Surrogate-model predictions for known or invented materials:

Q: What does ML-r2SCAN+rVV10 give for ZrCaBa4SiP6 (I41/amd, #141)?
A: The predicted E_g is 0.34 eV.

Q: What does ML-r2SCAN+D3 give for melt-quenched amorphous Ge31As20Se49 (remark: a learned potential made the glass)?
A: The formation energy per atom is -0.09 eV per atom.

Q: What does ML-DFT (r2SCAN) give for the (301) surface of Hf2N (P42/mnm)?
A: The work function Φ is 3.34 eV.

Task: estimate the ML-DFT (r2SCAN) result for the CoMoNb2(110) surface (Fm-3m, #225).
Answer: adsorption energy of COOH calculated with the r²SCAN functional -2.37 eV